To the reader: each result here is what a machine-learned model estimates the named functional would give, not a calculation or measurement. Some random noise has been added.

If estimated hybrid DFT (HSE06) is used for a single Li interstitial held at the GaV cluster in diamond-cubic Ge (Fd-3m), the resulting attachment energy (one extra neutral interstitial joining a neutral cluster, positive if bound) is about 1.81 eV.
The short answer is that the estimated hybrid DFT (HSE06) incremental binding energy (separate cluster and interstitial minus the combined complex, all neutral) for diamond-cubic Ge (Fd-3m) containing the Pd interstitial attached to the vacancy-dopant cluster C4V is 2.05 eV.
In estimated DFT (r2SCAN), the relaxed interfacial work of separation associated with Si-terminated titanium silicon carbide (0001) (312 MAX structure) coated with AgMg(110), with F at a dose of 6.7e14 cm^-2 at the boundary (remark: not checked against measurements) is 0.3 J m-2.
Going by estimated hybrid DFT (HSE06), the binding energy (positive if they attract) (between neutral defects) for the selenium–lithium complex ($\mathrm{Se_{As}}$–$\mathrm{Li_{i}}$) in cubic boron monoarsenide (F$\bar{4}$3m) should be about 0.4 eV.
Estimated relaxed interfacial work of separation for a film of osmium(0001) on alumina(0001) (corundum structure) with 0.31 ML of S at the interface (remark: this method failed a lab check: a work of adhesion's change between two substrates) (estimated r2SCAN+rVV10): 0.8 J m-2.
For one vanadium atom in an interstitial position sitting between the Ru$_2$Si film and the SiGe(110) surface (remark: an idealized interface), we find the estimated DFT (r2SCAN) interface segregation energy (referenced to the dopant inside the semiconductor, negative if the best interface site attracts it) to be about -2.4 eV.
The estimated hybrid DFT (HSE06) number for the binding energy of the complex for neutral pair from neutral constituents (> 0 is attractive) of a nearest-neighbor F_N–C_B pair in h-boron nitride is about 3.2 eV.
According to estimated hybrid DFT (HSE06), the complex binding energy (positive = bound) for neutral pair from neutral constituents for Mo on In's site next to interstitial Ru in zinc-blende InP (F-43m) equals 1.4 eV.
